Please note that all values here are machine-learned estimates of the indicated method's results, not actual calculations or measurements. Some random noise has been added.

Checked the estimated r2SCAN segregation energy per atom (most stable interface position minus a position inside the semiconductor) for interstitial Cl at an interface site in the La/Ge(111) stack (remark: an idealized interface) and got -5.3 eV.
For an extra Na atom between lattice sites at the buried interface of Mg (hcp)-covered Si(100) (remark: an idealized interface), we find the estimated r2SCAN interfacial segregation energy (energy at the preferred interface site, taking the semiconductor interior as zero) to be -0.6 eV.
The estimated r2SCAN segregation energy (best interface site versus semiconductor bulk, negative values favour pile-up) for one Be atom in place of a host Si atom at the interface between Nb2Se (relaxed from COD 2106860) and Si(100) (remark: an idealized interface) is about -2.14 eV.
With exchange and correlation described by estimated r2SCAN, the segregation energy (negative when the best interface site is more stable than a site inside the semiconductor) for an extra W atom between lattice sites at the interface of PdIn on Ge(100) (remark: an idealized interface) is about -2.1 eV.
In the case of the Ge_Si substitutional defect in the interfacial region of Cr3Ga (relaxed from COD 1524415)/Si(111) (remark: an idealized interface), the segregation energy (energy change on moving the dopant from inside the semiconductor to its most stable interface site) from estimated r2SCAN is about -0.3 eV.
For Nb on SiGe(100) with the Co_i defect at the interface (remark: an idealized interface), the dopant segregation energy (best interface site relative to the semiconductor interior, negative if the interface is preferred) at the estimated r2SCAN level of theory is -2.5 eV.
Density functional theory with estimated r2SCAN puts the segregation energy (best interface site versus semiconductor bulk, negative values favour pile-up) for a single Ti interstitial sitting between the La film and the Ge(100) surface (remark: an idealized interface) at -2.6 eV.
In this work, the dopant segregation energy (positive if the dopant prefers the semiconductor interior to every interface site) for LaGe on Si(111) with the S_Si substitutional defect at the interface (remark: an idealized interface) at the estimated r2SCAN level is about -3.5 eV.
Based on estimated r2SCAN, the interfacial segregation energy (energy at the preferred interface site, taking the semiconductor interior as zero) for substitutional Zn at the plane of contact between Sc2Pt and Si(110) (remark: an idealized interface) is estimated at about -1.5 eV.
In this work, the segregation energy (energy change on moving the dopant from inside the semiconductor to its most stable interface site) for an interstitial Ag atom located at the Si(111)/Zr (hcp) boundary (remark: an idealized interface) at the estimated r2SCAN level is -2.3 eV.
The short answer is that the estimated r2SCAN best-site segregation energy for the C interstitial at the interface that Ge(110) forms with Ni3Ge (remark: an idealized interface) is about -2.09 eV.
For an extra N atom between lattice sites at the plane of contact between Y2C (relaxed from COD 1531888) and Si(100) (remark: an idealized interface), the interface segregation energy (lowest-energy interface site minus semiconductor bulk site) expected from estimated r2SCAN is about -3.5 eV.
The value we adopt for the estimated r2SCAN best-site segregation energy (interface minus semiconductor interior) of one Ru atom in an interstitial position in the interfacial region of Al/SiGe(110) (remark: an idealized interface) is -3.6 eV.
The entry for Mg on the Si sublattice placed at the C49-TiSi2 (C49)-on-SiGe(100) interface (remark: an idealized interface) records the estimated r2SCAN interfacial dopant segregation energy as about -2.0 eV.
The segregation energy (final minus initial energy as the dopant leaves the semiconductor interior for the best interface site) for a single Cr interstitial in the interfacial region of Hf/Ge(100) (remark: an idealized interface), according to estimated r2SCAN, is -3.0 eV.
Based on estimated r2SCAN, the segregation energy per dopant atom for a single Sn atom replacing Si at the SiGe(110) face beneath a layer of Fe3Si (D03) (remark: an idealized interface) is estimated at about -0.8 eV.
Using estimated r2SCAN, we find that the segregation energy per dopant atom for the Ru interstitial at the interface of NiSi (MnP type) on Ge(100) (remark: an idealized interface) is -2.6 eV.
